However they are worded, all statements below give machine-learned estimates of the named method's results, not calculations or measurements. Some random noise has been added.

Surrogate hybrid DFT (HSE06) | the Al_Ge–H_i center in zinc-blende SiGe (ordered alloy structure) | E_bind (neutral defects, positive = bound) | about 1.9 eV
In surrogate DFT (r2SCAN), the segregation energy per dopant atom associated with an extra fluorine atom between lattice sites at the interface between HfGe and SiGe (001) (remark: an idealized interface) is -1.6 eV.
Based on surrogate DFT (r2SCAN), the dopant segregation energy (positive if the dopant prefers the semiconductor interior to every interface site) for the Mo3Si (A15)/Si (111) heterointerface hosting substitutional sulfur (remark: an idealized interface) is estimated at -2.83 eV.
Modelling the complex formed by the niobium interstitial and the silicon vacancy (Nb_i–V_Si) in zinc-blende Si0.5Ge0.5 (chemically ordered alloy) with surrogate hybrid DFT (HSE06), one finds that the pairing energy (positive means attraction) for neutral pair from neutral constituents is about 2.30 eV.
This section concerns the molybdenum interstitial at the Ru/Si (110) interface (remark: an idealized interface), whose segregation energy (negative when the best interface site is more stable than a site inside the semiconductor) in surrogate DFT (r2SCAN) is -3.09 eV.
Evaluating the binding energy for neutral defects (isolated defects minus complex) for a nearest-neighbor Nbᵢ–Ge_In pair in InP with surrogate hybrid DFT (HSE06) gives 0.35 eV.
Checked the surrogate DFT (r2SCAN) interfacial segregation energy for phosphorus on the Si sublattice at the Ga0.9Al0.1O1.5/Si (001) interface (remark: an idealized interface; a learned potential made the glass) and got about -0.9 eV.
We report the surrogate DFT (r2SCAN) solute segregation energy (energy with the dopant at its preferred interface site less that with it in the semiconductor) for one chromium atom in an interstitial position at the buried interface of ScTaO4-covered Si (001) (remark: an idealized interface; a learned potential made the glass) as -0.6 eV.
Result for the AgMg (110)/bixbyite-structured In2O3 (110) interface after the addition of sulfur at a coverage of 0.61 ML (remark: this method failed a lab check: a work of adhesion's change between two substrates), surrogate r²SCAN+rVV10 level, relaxed work of separation (cost per unit area of detaching the film, with the impurity on the more favourable face): 1.51 J/m2.
At the surrogate r²SCAN+rVV10 level, the impurity-modified work of separation for the Ag (001)/HfC (001) interface with 1.4e15 atoms/cm² of hydrogen (remark: this method has passed no lab check, and failed one on pairs that react) is about 1.63 J/m2.
Surrogate DFT (r2SCAN) puts the dopant segregation energy for an interface between Ta3Sn and Si (111) containing fluorine at an interstitial site (remark: an idealized interface) at -1.1 eV.
For a defect pair of a Re-for-Al substitution and a Mo-for-Al substitution in aluminium nitride, the complex binding energy (neutral pair from neutral constituents, positive if bound) expected from surrogate hybrid DFT (HSE06) is about 1.3 eV.
For the segregation energy (minimum dopant energy over interface sites minus its energy within the semiconductor) of ZrO1.71N0.19 on SiGe3 (001) with substitutional aluminum on the Si site at the interface (remark: an idealized interface; a learned potential made the glass), surrogate DFT (r2SCAN) yields -1.1 eV.
Within the surrogate hybrid DFT (HSE06) approximation, the pairing energy (neutral pair from neutral constituents, energy cost of separating the pair) for In on Si's site next to interstitial W in zinc-blende SiGe (F-43m, an ordered alloy) takes the value 1.08 eV.
Within surrogate DFT (r2SCAN), the dopant segregation energy for substitutional tellurium on the Si site at the Si (111) face beneath a layer of Sb (remark: an idealized interface) comes to -1.66 eV.
